titanium gallium boride (Ti5GaB7) (I4mm) by ML-r2SCAN => ΔH_f -1.0 eV atom⁻¹
Cs2BaHf4Se4O22 (I4/mmm) by ML-r2SCAN => high-frequency dielectric constant 3.3
silver mercury aluminum sulfide (AgHg2AlS4) (I-42m), magnesium at the aluminum position (Mg_Al) by ML-HSE06 (remark: further charges may be stable) => ε(−1/0) − E_v 0.2 eV
In0.6875Ga0.3125As0.8125P0.1875/In0.875Ga0.125P on InP(110) by ML-HSE06 + spin-orbit coupling (remark: this method failed a lab check) => valence band offset ΔE_v (positive if lower in In0.875Ga0.125P) 0.4 eV
barium thulium aluminum selenide (Ba2TmAlSe5) (Cmc21), (100)-oriented surface, from the bulk band edges by ML-HSE06 (remark: 4f levels left out) => ionisation energy 5.3 eV
amorphous tantalum silicon magnesium oxide (Si/(Ta+Si+Mg) = 0.36, Mg/(Ta+Si+Mg) = 0.22) by an ML model of a learned potential => mass per unit volume 4.8 g/cm3
amorphous GeScON (31.5 at.% Ge, 5.1 at.% Sc, 48.8 at.% O and 14.6 at.% N) by ML-r2SCAN (remark: a learned potential made the glass) => ΔE_form -1.9 eV atom⁻¹
Pm-3m TiRu(110) on Cmc21 Mg2PN3(100), fit 2 by ML-r2SCAN+rVV10 with HSE06 band edges (remark: this method failed a lab check) => n-type Schottky barrier 2.8 eV
amorphous boron silicon aluminum oxide (Si/(B+Si+Al) = 0.29, Al/(B+Si+Al) = 0.2) by ML-r2SCAN with HSE06's shift (remark: a learned potential made the glass; this method failed a lab check) => estimated Tauc gap 7.4 eV
SrMgTi2Pt2Rh2 (Cm), Pt_Mg–Mg_Pt double antisite, charge: 0 by ML-r2SCAN => formation energy of a close antisite pair 1.4 eV
amorphous P0.8La0.2S2.3/4H-SiC interface by ML-r2SCAN with hybrid band edges (remark: a learned potential made the glass; this method failed a lab check) => conduction band offset (P0.8La0.2S2.3 relative to 4H-SiC) 1.8 eV
amorphous Ti-Sb-In-S (19 at.% Sb, 15 at.% In and 14 at.% S, balance Ti) by ML-r2SCAN+rVV10 (remark: a learned potential made the glass) => Young's modulus (Y) 83 GPa